Machine-learning estimates, not calculations

compound  functional  remark  work of separation W$_{sep}$ [J m⁻²]
TaB(010) [Cmcm] covered by Sn(110) [I4$_{1}$/amd]  ML-r2SCAN+rVV10  -  3.42
Ba$_{2}$In$_{2}$O$_{5}$(100) [Ima2] covered by PbS(100) [Fm$\bar{3}$m]  ML-r2SCAN+rVV10  -  0.97
Immm V3B4(110) on Fd-3m YNi2(111)  ML-r2SCAN+rVV10  -  3.75
Ag(110) [Fm$\bar{3}$m] covered by Zr$_{5}$Al$_{3}$C(10$\bar{1}$0) [P6$_{3}$/mcm]  ML-r2SCAN+rVV10  -  2.46
TiN(001)/TiAl-terminated antiperovskite-structured Ti$_{3}$AlN(001)  ML-r2SCAN+rVV10  this method has passed no lab check, and failed one on pairs that react  2.12
TiO$_{2}$(100) [P4$_{2}$/mnm] covered by Ca$_{2}$AsI(0001) [R$\bar{3}$m]  ML-r2SCAN+rVV10  -  0.24
LiAlSi(100) [F$\bar{4}$3m] covered by MgGeAs$_{2}$(001) [I$\bar{4}$2d]  ML-r2SCAN+rVV10  -  2.83
Ti$_{2}$C(111) [Fd$\bar{3}$m] covered by TaN(100) [Fm$\bar{3}$m]  ML-r2SCAN+rVV10  -  4.37
BaWO$_{4}$(001) [I4$_{1}$/a] covered by KI(100) [Fm$\bar{3}$m]  ML-r2SCAN+rVV10  -  0.3
SrCu$_{2}$O$_{2}$(100) [I4$_{1}$/amd] covered by WS$_{2}$(0001) [P6$_{3}$/mmc]  ML-r2SCAN+rVV10  -  0.66
P-6m2 MoC(10-10) on C2/m TaAs2(10-1)  ML-r2SCAN+rVV10  -  1.97
Im-3m W(100) on Pm-3m TmAu(110)  ML-r2SCAN+rVV10  -  3.46